{"compound": "a-Si0.15As0.12Te0.17Se0.56", "method": "ML-r²SCAN+D3", "remark": "a learned potential made the glass", "energy of formation (E_form) [eV/atom]": -0.16}
{"compound": "amorphous Ga26Ge12Te39Se23", "method": "ML-r²SCAN+D3", "remark": "a learned potential made the glass", "energy of formation (E_form) [eV/atom]": -0.25}
{"compound": "a-SiTaYOxNy (Si:Ta:Y = 64:30:6, O:N = 61:39)", "method": "ML-r2SCAN meta-GGA", "remark": "a learned potential made the glass", "energy of formation (E_form) [eV/atom]": -2.14}
{"compound": "amorphous As24Si16Ge60", "method": "ML-r²SCAN+D3", "remark": "a learned potential made the glass", "energy of formation (E_form) [eV/atom]": -0.15}
{"compound": "amorphous Ge40Si15Ga7Se16S22", "method": "ML-r²SCAN+D3", "remark": "a learned potential made the glass", "energy of formation (E_form) [eV/atom]": -0.16}
{"compound": "a-Ge0.55Mg0.32Ti0.07Y0.06O1.65", "method": "ML-r2SCAN meta-GGA", "remark": "a learned potential made the glass", "energy of formation (E_form) [eV/atom]": -2.50}
{"compound": "a-Si0.45Ba0.4Al0.15O1.525", "method": "ML-r2SCAN meta-GGA", "remark": "a learned potential made the glass", "energy of formation (E_form) [eV/atom]": -3.12}
{"compound": "amorphous Sr55Al29Si9Ti7 oxide", "method": "ML-r2SCAN meta-GGA", "remark": "a learned potential made the glass", "energy of formation (E_form) [eV/atom]": -3.18}
{"compound": "a-Hf0.21Ge0.35Te0.44", "method": "ML-r²SCAN+D3", "remark": "a learned potential made the glass", "energy of formation (E_form) [eV/atom]": -0.33}
{"compound": "a-Al0.64Si0.29Y0.07O1.645", "method": "ML-r2SCAN meta-GGA", "remark": "a learned potential made the glass", "energy of formation (E_form) [eV/atom]": -3.11}
{"compound": "amorphous S83Pr17 oxide", "method": "ML-r2SCAN meta-GGA", "remark": "a learned potential made the glass", "energy of formation (E_form) [eV/atom]": -2.29}
{"compound": "a-SiScOxNy (Si:Sc = 68:32, O:N = 91:9)", "method": "ML-r2SCAN meta-GGA", "remark": "a learned potential made the glass", "energy of formation (E_form) [eV/atom]": -2.94}
{"compound": "a-Al0.95La0.05O1.5", "method": "ML-r2SCAN meta-GGA", "remark": "a learned potential made the glass", "energy of formation (E_form) [eV/atom]": -3.15}
{"compound": "amorphous Ge91Fe9 oxynitride with 40% N", "method": "ML-r2SCAN meta-GGA", "remark": "a learned potential made the glass", "energy of formation (E_form) [eV/atom]": -1.38}
{"compound": "a-Te0.28S0.72", "method": "ML-r²SCAN+D3", "remark": "a learned potential made the glass", "energy of formation (E_form) [eV/atom]": 0.08}
{"compound": "amorphous As33Ga10Si22Se35", "method": "ML-r²SCAN+D3", "remark": "a learned potential made the glass", "energy of formation (E_form) [eV/atom]": -0.19}